{"compound": "Ru4Al2O11", "space_group": "P21/c, #14", "method": "ML-r2SCAN", "hole density of states mass [m_e]": 6.4}
{"compound": "NpNa2F8", "space_group": "I4/mmm, #139", "method": "ML-r2SCAN", "hole density of states mass [m_e]": 20.7}
{"compound": "CaSbS2F", "space_group": "P4/nmm", "method": "ML-r2SCAN+rVV10", "hole density of states mass [m_e]": 0.70}
{"compound": "BrO2SbF6", "space_group": "P2/c, #13", "method": "ML-r2SCAN+rVV10", "hole density of states mass [m_e]": 15.2}
{"compound": "Rb5GeP3", "space_group": "Pnma, #62", "method": "ML-r2SCAN+rVV10", "hole density of states mass [m_e]": 4.4}
{"compound": "Cr4SiS8", "space_group": "F-43m", "method": "ML-r2SCAN", "hole density of states mass [m_e]": 7.5}
{"compound": "Mg3GeSe5", "space_group": "Pnma", "method": "ML-r2SCAN+rVV10", "hole density of states mass [m_e]": 2.13}
{"compound": "CsDyZnTe3", "space_group": "Cmcm", "method": "ML-r2SCAN+rVV10", "hole density of states mass [m_e]": 0.70}
{"compound": "H16C7S14ClOF", "space_group": "P-1, #2", "method": "ML-r2SCAN+rVV10", "hole density of states mass [m_e]": 6.7}
{"compound": "Fe2O9P2", "space_group": "C2/c, #15", "method": "ML-r2SCAN+U", "hole density of states mass [m_e]": 9.2}
{"compound": "GaInBr3", "space_group": "P21/c, #14", "method": "ML-r2SCAN+rVV10", "hole density of states mass [m_e]": 3.56}
{"compound": "Al(NH3)F3", "space_group": "Aem2", "method": "ML-r2SCAN+rVV10", "hole density of states mass [m_e]": 7.1}
{"compound": "Li3VSe2Te2", "space_group": "Cmm2", "method": "ML-r2SCAN+rVV10", "hole density of states mass [m_e]": 1.71}
{"compound": "Zr5Er2O13", "space_group": "P-1, #2", "method": "ML-r2SCAN+rVV10", "hole density of states mass [m_e]": 5.5}
{"compound": "Ni2W(PO4)(P2O7)", "space_group": "P21/c", "method": "ML-r2SCAN+U", "hole density of states mass [m_e]": 11.5}
{"compound": "ordered Ge0.0625Si0.9375F4", "space_group": "P-43m, #215", "method": "ML-r2SCAN", "hole density of states mass [m_e]": 25.1}
{"compound": "Cu3CaSr4C6O22", "space_group": "P-1, #2", "method": "ML-r2SCAN", "hole density of states mass [m_e]": 6.6}
{"compound": "Hf3Sn5S12", "space_group": "Pm", "method": "ML-r2SCAN+rVV10", "hole density of states mass [m_e]": 1.29}
{"compound": "BiGa3Mg6GdF27", "space_group": "P21/c, #14", "method": "ML-r2SCAN", "hole density of states mass [m_e]": 11.4}
{"compound": "Mn3Li3Ba2B4P3O20", "space_group": "R3m, #160", "method": "ML-r2SCAN+U", "hole density of states mass [m_e]": 10.1}
{"compound": "ZnCa2P2", "space_group": "Pnma, #62", "method": "ML-r2SCAN+rVV10", "hole density of states mass [m_e]": 0.70}
{"compound": "Na2AcNpO6", "space_group": "P21/c", "method": "ML-r2SCAN", "hole density of states mass [m_e]": 5.3}
{"compound": "K4FrI5", "space_group": "Cmce, #64", "method": "ML-r2SCAN+rVV10", "hole density of states mass [m_e]": 3.56}
{"compound": "C8H14B2F8V2", "space_group": "P21/c, #14", "method": "ML-r2SCAN+rVV10", "hole density of states mass [m_e]": 21.2}
{"compound": "Cu14Sr7Sb4As2O36", "space_group": "P1, #1", "method": "ML-r2SCAN", "hole density of states mass [m_e]": 8.6}
{"compound": "Ca2Te3O8", "space_group": "C2/c", "method": "ML-r2SCAN+rVV10", "hole density of states mass [m_e]": 7.7}
{"compound": "LiLuSeS", "space_group": "P3m1", "method": "ML-r2SCAN+rVV10", "hole density of states mass [m_e]": 1.63}
{"compound": "MoCdLiF6", "space_group": "P-31c, #163", "method": "ML-r2SCAN+U", "hole density of states mass [m_e]": 15.9}
{"compound": "KGeSi2As3", "space_group": "C2/m, #12", "method": "ML-r2SCAN+rVV10", "hole density of states mass [m_e]": 1.43}
{"compound": "MgMnP2O7", "space_group": "P21/c", "method": "ML-r2SCAN+U", "hole density of states mass [m_e]": 15.1}
{"compound": "AlAgTe2", "space_group": "C2/c, #15", "method": "ML-r2SCAN", "hole density of states mass [m_e]": 0.84}
{"compound": "C16H16Y2O3S", "space_group": "P-1", "method": "ML-r2SCAN+rVV10", "hole density of states mass [m_e]": 6.7}